Surrogate-model predictions

| Crystal | Method | Remark | Work of separation [J/m2] |
|---|---|---|---|
| Re(0001) on WO2(100) (tugarinovite structure) | ML-estimated r2SCAN+rVV10 | this method has passed no lab check, and failed one on pairs that react | 2.18 |
| P6/mmm ZrB2(0001) on Pm-3m SrMg(100) | ML-estimated r2SCAN+rVV10 | - | 3.38 |
| film of cubic YN (100) on trigonal SrZn2P2 (0001) | ML-estimated r2SCAN+rVV10 | - | 1.43 |
| film of cubic NdB6 (111) on hexagonal Hf2S (10-10) | ML-estimated r2SCAN+rVV10 | - | 1.59 |